Estimates, from a fitted model

# ML-estimated melting point [K]; ML-estimated volume per atom [Å³/atom]; ML-estimated coefficient of thermal expansion [10⁻⁶/K]
GaTlMnTe₄ 900, 32.1, 12.5
Al3H7Ir2S 1100, 10.46, 13.1
auric iodide 500, 37.5, 35.3
PtRbI₃ 740, 38.4, 35.7
In₂SrSiSe₆ 1200, 27.0, 11.5
Zn₂NBr₀.₅₈I₀.₄₂ 1300, 18.96, 12.8
CeB6.138Cd0.062 2800, 10.19, 6.0
Sn₄Mn₄Er₃ 1500, 21.3, 15.0
LiOC 900, 10.17, 24.2
TaTeS 1500, 22.9, 10.8
WAg2Cl6 690, 23.6, 23.3
I4̄2m PbHgCu₂S₄ 970, 21.9, 7.7
Au₇Cs₃ 980, 28.6, 26.6
YN₂ 1900, 12.13, 10.1
Cd₂Si 850, 21.9, 16.2
SrGa2Se6Ge 1100, 25.8, 11.3
Cu3Si4O11 1400, 11.66, 7.4
NiTi₃ 1400, 15.33, 10.8
Cs3NdF6 1200, 24.2, 25.2
MnCs₂Cl₆ 720, 29.1, 40.8
thallic chloride 440, 28.7, 32.5
H₂SNCl₅ 300, 20.1, 35.8
HgAs₂ 740, 24.6, 17.7
Na₉SbS₆ 1000, 23.1, 28.9